Machine-learning estimates, not calculations

Crystal  Method  Work of separation [J/m²]
film of tetragonal Sr3SiO5 (100) on tetragonal K2PtCl4 (201)  ML-r2SCAN+rVV10  0.67
film of hexagonal YSi2 (10-10) on orthorhombic Pd3Te2 (110)  ML-r2SCAN+rVV10  2.55